Surrogate-model predictions

Mo(111) with an AuZn(110) overlayer
functional: ML-predicted r²SCAN+rVV10
interfacial work of separation: 3.47 J m-2

MgAu(110) with a V3Sn(100) overlayer
functional: ML-predicted r²SCAN+rVV10
interfacial work of separation: 2.14 J m-2

Fm-3m Au(111) on Pm-3m ThRh3(100)
functional: ML-predicted r²SCAN+rVV10
interfacial work of separation: 3.18 J m-2

tetragonal GeO2(100) with a Cu2SnTe3(010) overlayer
functional: ML-predicted r²SCAN+rVV10
remark: this method failed a lab check: work of separation
interfacial work of separation: 0.36 J m-2

Fd-3m C(110) on Pmc21 ScAlN2(110) [wurtzite (10-10)]
functional: ML-predicted r²SCAN+rVV10
interfacial work of separation: 3.19 J m-2

NbBO4(110) with a TaRu(111) overlayer
functional: ML-predicted r²SCAN+rVV10
remark: this method failed a lab check: work of separation
interfacial work of separation: 2.37 J m-2

ScS(100) with a TiSi(110) overlayer
functional: ML-predicted r²SCAN+rVV10
interfacial work of separation: 1.28 J m-2

AlSb(111)A with a TiTc(111) overlayer
functional: ML-predicted r²SCAN+rVV10
remark: this method failed a lab check: work of separation
interfacial work of separation: 3.85 J m-2

Fm-3m Ni(111) on F-43m AlP(110)
functional: ML-predicted r²SCAN+rVV10
remark: this method failed a lab check: work of separation
interfacial work of separation: 2.51 J m-2

TiSi2(111) (Fddd) with a NiS(02-21) overlayer
functional: ML-predicted r²SCAN+rVV10
interfacial work of separation: 2.24 J m-2

Au(001)/Sn-terminated CaSnO3(010)
functional: ML-predicted r²SCAN+rVV10
remark: this method failed a lab check: a work of adhesion's change between two substrates
interfacial work of separation: 1.17 J m-2

YPO4(110) with a TmAu(110) overlayer
functional: ML-predicted r²SCAN+rVV10
remark: this method failed a lab check: work of separation
interfacial work of separation: 1.3 J m-2